Estimated by a model fitted to DFT

Y3Ge5(001) on Li(100) by ML-r2SCAN+rVV10 => work of separation per unit area 1.82 J/m²
Ir3Ge7(100) on TiAl(110) by ML-r2SCAN+rVV10 => work of separation per unit area 2.78 J/m²
Zr(0001) on CaZrO3(100) by ML-r2SCAN+rVV10 (remark: this method failed a lab check: work of separation) => work of separation per unit area 2.27 J/m²
Be(0001)/N-terminated Ti3AlN(001) (antiperovskite structure) interface by ML-r2SCAN+rVV10 (remark: this method has passed no lab check, and failed one on pairs that react) => interface separation energy 2.81 J/m²
Tl(0001)/CoSi(110) (FeSi structure) interface by ML-r2SCAN+rVV10 (remark: this method has passed no lab check, and failed one on pairs that react) => interface separation energy 1.31 J/m²
Ba(110)/In2O3(0001) (corundum structure) interface by ML-r2SCAN+rVV10 (remark: this method failed a lab check: a work of adhesion's change between two substrates) => interface separation energy 2.46 J/m²
P-6m2 WC(11-20) on Fm-3m PtIn2(111) by ML-r2SCAN+rVV10 => work of separation per unit area 2.42 J/m²
Pnma ZrPtGe(001) on I4/mmm K2MgH4(001) by ML-r2SCAN+rVV10 (remark: this method failed a lab check: work of separation) => work of separation per unit area 0.96 J/m²
Bi(01-12) on BiO2(11-1) by ML-r2SCAN+rVV10 (remark: this method failed a lab check: work of separation) => work of separation per unit area 1.01 J/m²
hexagonal C(0001) on hexagonal Co(0001) by ML-r2SCAN+rVV10 => work of separation per unit area 0.83 J/m²
I4/mcm W5Si3(100) on Fm-3m KI(100) by ML-r2SCAN+rVV10 (remark: this method failed a lab check: work of separation) => work of separation per unit area 0.64 J/m²
P4/nmm ZrS(001) on Cmcm CaTi2O4(001) by ML-r2SCAN+rVV10 => work of separation per unit area 1.03 J/m²
I41/amd Mo2N(101) on Pm-3m LaMg(111) by ML-r2SCAN+rVV10 => work of separation per unit area 3.19 J/m²
Pmn21 Cu2CdSiSe4(110) on P-3m1 SrZn2As2(10-11) by ML-r2SCAN+rVV10 => work of separation per unit area 0.45 J/m²
Zr2Si(101) on FeAs2(010) by ML-r2SCAN+rVV10 (remark: this method failed a lab check: work of separation) => work of separation per unit area 2.97 J/m²
C2/m TaSb2(10-1) on I41md TaP(001) by ML-r2SCAN+rVV10 => work of separation per unit area 2.67 J/m²
Na(110) on NiF2(100) by ML-r2SCAN+rVV10 (remark: this method failed a lab check: work of separation) => work of separation per unit area 0.64 J/m²
ZrB2(10-11) on Pt3Ge(112) by ML-r2SCAN+rVV10 => work of separation per unit area 4.09 J/m²
hexagonal Co(10-11) on LaTe(100) by ML-r2SCAN+rVV10 => work of separation per unit area 2.28 J/m²
P63/mmc Ti3SiC2(0001) on Pm-3n V3Sb(100) by ML-r2SCAN+rVV10 => work of separation per unit area 4.1 J/m²
hexagonal MoS2(0001) on Ba2MgWO6(111) by ML-r2SCAN+rVV10 => work of separation per unit area 0.51 J/m²
Fm-3m RbCl(100) on Fm-3m Cs2PbCl6(100) by ML-r2SCAN+rVV10 => work of separation per unit area 0.15 J/m²
YIr2(110) on CoGa(110) by ML-r2SCAN+rVV10 => work of separation per unit area 3.56 J/m²
Cu3Au(111) on NbPd3(001) by ML-r2SCAN+rVV10 => work of separation per unit area 3.72 J/m²
Th(111) on La2BiO2(103) by ML-r2SCAN+rVV10 => work of separation per unit area 1.6 J/m²
HgCdTe2(100) [zincblende (110)] on Pb2O3(100) by ML-r2SCAN+rVV10 => work of separation per unit area 0.42 J/m²
P21/c MoO2(100) on P42/mnm MgF2(110) by ML-r2SCAN+rVV10 (remark: this method failed a lab check: work of separation) => work of separation per unit area 1.38 J/m²
CuSe2(010) on NiSi(111) by ML-r2SCAN+rVV10 => work of separation per unit area 1.86 J/m²
NbP(001) on Mg2V2O7(001) by ML-r2SCAN+rVV10 (remark: this method failed a lab check: work of separation) => work of separation per unit area 2.45 J/m²
Tc(0001) on PbSe(111) by ML-r2SCAN+rVV10 (remark: this method failed a lab check: work of separation) => work of separation per unit area 1.35 J/m²
Mg(0001) on Cu2CdGeSe4(103) by ML-r2SCAN+rVV10 (remark: this method failed a lab check: work of separation) => work of separation per unit area 0.98 J/m²
Ir2Si(001) on Ti(0001) by ML-r2SCAN+rVV10 => work of separation per unit area 5.6 J/m²